Estimates, from a fitted model

Each compound, then its ML-estimated ΔH_f [eV/at.]
monoclinic CrSr5O8 (P2_1/c, #14) -2.87
K2Ba(SeO4)2 -1.80
Rb2KGdCl6 -2.43
Ti0.38Hf0.62Te2 -0.89
SeO -0.55
RuO4 -0.64
BaFeBr4 -1.65
LaSnOF5 -3.40
CClO3 (P213) -0.20
Cd2Sn -0.01
Co2GeGa -0.29
In5Co2 -0.07
Mn5.52Ga0.48N5.4 -0.43
HfCo5 -0.23
ZrO0.0561N0.8789 -1.96
KSe2 -0.73
InBrS -0.90
cubic FeRu2 (Fd-3m, #227) 0.06
LaAl0.7Ni4.3 -0.39
NaSiNO -1.97
Ca2Si2WPb2O11 -2.61
PbZrSe3 -1.10
Ag3NiSe2 -0.15
Sr3Mn3CoO10 -2.43
Tl6Se2S -0.32
IrW2 -0.10
TiMn2Al -0.39
AgH4F5 -1.56
Yb4Pt3 -1.05
Sm2Mg7Ge5 -0.53
Sr2Zn17 -0.20
rhombohedral CIO (R3m, #160) -0.37